# Properties predicted by machine learning for possibly hypothetical materials (not first-principles results)

With ML-r2SCAN+rVV10, we obtain for a film of NbSi2(0001) (P6222) on GaGeTe(0001) (R-3m), lattice match 2 a shortest distance across of 2.9 Å.
Calculations on SmAgUO5 (space group P212121) with ML-r2SCAN (remark: 4f moments left out) yield a net moment of 0.00 μB per atom.
With ML-r2SCAN+rVV10 shifted to the HSE06 gap, we obtain for Cs2La2UTe6 (space group C2/m) a direct absorption at 589 nm of 0 per μm.
Calculations on BaYCuS3 (space group Cmcm) with ML-r2SCAN yield a predicted gap slope with log volume of 0.8 eV.
With ML-r2SCAN, we obtain for Li2WO4·H2O (space group Pna21) an electron polaron binding of 383 meV.
Calculations on Hf3SiF16 (space group Pmmn) with ML-optB86b-vdW yield a density of 5.6 g/cm³.
With ML-r2SCAN, we obtain for GeSi6N4 (space group P21) (calculated at 300 K) a frequency below which heat is carried (50%) of 81 cm-1.
With ML-r2SCAN, we obtain for Co3In2Pt2 (space group C2/m) a rms Fermi velocity of 5.1 ×10⁵ m/s.
Calculations on Fm-3m NaCl(100) on R-3 MnTiO3(01-12), fit 2 with ML-r2SCAN+rVV10 yield an interface dipole of -0.5 eV.
Calculations on Rb9Li3Ga3Mo6O28 (space group P21) with ML-r2SCAN with spin–orbit coupling yield a valence spin splitting of 0.0 meV.
Calculations on Y6Ge2TaS3 (space group Cmcm) with ML-r2SCAN yield a daylight through a 10 nm film of 39 %.
With ML-r2SCAN, we obtain for Y2Pd4ZnGa3 (space group P-4m2) a universal anisotropy index of 3.